Machine-learning estimates, not calculations

1. monoclinic MoO2(010)/hexagonal Cd(0001) interface: ML-r²SCAN+rVV10 work of separation 0.74 J/m²
2. Pnnm FeAs2(101) on R-3m CuAlO2(01-12): ML-r²SCAN+rVV10 work of separation 0.88 J/m²
3. orthorhombic ZrPtGe(100)/loellingite FeAs2(010) interface: ML-r²SCAN+rVV10 (remark: this method failed a lab check: work of separation) work of separation 3.06 J/m²
4. orthorhombic Si2N2O(100)/orthorhombic BaH2(100) interface: ML-r²SCAN+rVV10 work of separation 2.7 J/m²
5. hexagonal Mg(0001)/cubic SrHg(111) interface: ML-r²SCAN+rVV10 work of separation 1.28 J/m²
6. P-421c Pd4Se(100) on F-43m CuBr(110): ML-r²SCAN+rVV10 (remark: this method failed a lab check: work of separation) work of separation 1.5 J/m²
7. tetragonal ZrSiSe(001)/brownmillerite-type Ca2Al2O5(110) interface: ML-r²SCAN+rVV10 (remark: this method failed a lab check: work of separation) work of separation 0.6 J/m²
8. L12 Ni3Si(110)/rhombohedral Al2O3(11-23) interface: ML-r²SCAN+rVV10 (remark: this method failed a lab check: work of separation) work of separation 2.23 J/m²